Q: What does ML-r2SCAN meta-GGA give for amorphous La13Ca7S80 (at.%) (remark: a learned potential made the glass)?
A: The static dielectric constant is 11.5.

Task: estimate the ML-r2SCAN meta-GGA result for amorphous Si0.52Al0.48O1.01N0.5 (remark: a learned potential made the glass).
Answer: static dielectric constant 7.5

Q: What does ML-r2SCAN meta-GGA give for amorphous In55Mg25Sn20 oxide (remark: a learned potential made the glass)?
A: The static dielectric constant is 14.7.

Task: estimate the ML-r2SCAN meta-GGA result for amorphous B63H27N10 (2.088 g/cm3) (remark: a learned potential made the glass).
Answer: static dielectric constant 9.6

Q: What does ML-r2SCAN meta-GGA give for amorphous B68Ba21Zr11 oxide (remark: a learned potential made the glass)?
A: The static dielectric constant is 8.3.

Task: estimate the ML-r2SCAN meta-GGA result for amorphous Y35Ge19As7S39 (at.%) (remark: a learned potential made the glass).
Answer: static dielectric constant 19.5

Task: estimate the ML-r2SCAN meta-GGA result for amorphous SiO2–Lu2O3 (83.7 mol% SiO2, 16.3 mol% Lu2O3) (remark: a learned potential made the glass).
Answer: static dielectric constant 6.38

Q: What does ML-r2SCAN meta-GGA give for amorphous Si0.79La0.21O1.03N0.58 (remark: a learned potential made the glass)?
A: The static dielectric constant is 10.1.

Q: What does ML-r2SCAN meta-GGA give for amorphous SiO2–Y2O3–MgO–B2O3 (67.5 mol% SiO2, 14.8 mol% Y2O3, 14.2 mol% MgO, 3.6 mol% B2O3) (remark: a learned potential made the glass)?
A: The static dielectric constant is 7.9.

Q: What does ML-r2SCAN meta-GGA give for amorphous Si39Te39S22 (at.%) (remark: a learned potential made the glass)?
A: The static dielectric constant is 8.4.

Task: estimate the ML-r2SCAN meta-GGA result for a-Al0.56Hf0.35Si0.06Zr0.03O0.989N0.487 (remark: a learned potential made the glass).
Answer: static dielectric constant 14.1

Task: estimate the ML-r2SCAN meta-GGA result for amorphous Si0.59Y0.23Al0.18O1.01N0.52 (remark: a learned potential made the glass).
Answer: static dielectric constant 9.8

Task: estimate the ML-r2SCAN meta-GGA result for amorphous ZnO–SiO2–WO3 (65 mol% ZnO, 28 mol% SiO2, 7 mol% WO3) (remark: a learned potential made the glass).
Answer: static dielectric constant 9.9

Q: What does ML-r2SCAN meta-GGA give for amorphous Ni42Si40Nb18 oxide (remark: a learned potential made the glass)?
A: The static dielectric constant is 8.7.

Q: What does ML-r2SCAN meta-GGA give for amorphous ZrO2–SrO–SiO2 (65 mol% ZrO2, 23 mol% SrO, 12 mol% SiO2) (remark: a learned potential made the glass)?
A: The static dielectric constant is 17.6.

Q: What does ML-r2SCAN meta-GGA give for amorphous Ge21Te18Se61 (at.%) (remark: a learned potential made the glass)?
A: The static dielectric constant is 10.8.